Machine-learning estimates, not calculations

Task: estimate the ML-predicted r²SCAN+rVV10 result for Hf (0001) bonded to rock salt-type KBr (001) (remark: this method failed a lab check: a work of adhesion's change between two substrates).
Answer: ideal work of separation (W_sep) 0.51 J/m2

Task: estimate the ML-predicted r²SCAN+rVV10 result for P63/mmc Ti2GaC(0001) on R-3m RbSmS2(0001) (remark: this method failed a lab check: work of separation).
Answer: separation work 0.42 J/m2

Q: What does ML-predicted r²SCAN+rVV10 give for HfTe2 (0001) [P-3m1] with a Pd3Sn (100) [Pm-3m] overlayer?
A: The separation work is 1.45 J/m2.

Task: estimate the ML-predicted r²SCAN+rVV10 result for Cmcm YGe3(010) on Im-3m W(100).
Answer: separation work 4.34 J/m2

Q: What does ML-predicted r²SCAN+rVV10 give for Ca (110) [Fm-3m] with a NdGa2 (10-12) [P6/mmm] overlayer?
A: The separation work is 1.76 J/m2.

Task: estimate the ML-predicted r²SCAN+rVV10 result for F-43m ZnS(110) on P42/mnm MgF2(100).
Answer: separation work 0.29 J/m2

Q: What does ML-predicted r²SCAN+rVV10 give for Fm-3m CaO(100) on P42/mnm SnO2(100)?
A: The separation work is 0.61 J/m2.

Task: estimate the ML-predicted r²SCAN+rVV10 result for RuAl (110) [Pm-3m] with an AlB2 (0001) [P6/mmm] overlayer.
Answer: separation work 4.51 J/m2

Task: estimate the ML-predicted r²SCAN+rVV10 result for LaCuO3 (11-20) [R-3c] with a Ta (110) [Im-3m] overlayer.
Answer: separation work 6.04 J/m2

Q: What does ML-predicted r²SCAN+rVV10 give for NiTe2 (0001) [P-3m1] with a TaTe2 (20-1) [C2/m] overlayer?
A: The separation work is 0.45 J/m2.

Q: What does ML-predicted r²SCAN+rVV10 give for Al (111) bonded to anti-anatase-type Mo2N (100) (remark: this method has passed no lab check, and failed one on pairs that react)?
A: The ideal work of separation (W_sep) is 2.84 J/m2.

Q: What does ML-predicted r²SCAN+rVV10 give for Zn3P2 (001) [P42/nmc] with a Zr3Ge (100) [P42/n] overlayer (remark: this method failed a lab check: work of separation)?
A: The separation work is 2.78 J/m2.

Q: What does ML-predicted r²SCAN+rVV10 give for YMg (110) [Pm-3m] with a V3Ge (110) [Pm-3n] overlayer?
A: The separation work is 2.82 J/m2.

Q: What does ML-predicted r²SCAN+rVV10 give for RuO2 (110) [P42/mnm] with a NbIr (110) [P4/mmm] overlayer?
A: The separation work is 4.08 J/m2.

Task: estimate the ML-predicted r²SCAN+rVV10 result for CdAs2O6 (10-10) [P-31m] with a GeAsSe (001) [Pnna] overlayer.
Answer: separation work 0.45 J/m2

Q: What does ML-predicted r²SCAN+rVV10 give for P-3m1 La2O2S(01-11) on P-3m1 BaMg2Bi2(10-11)?
A: The separation work is 0.68 J/m2.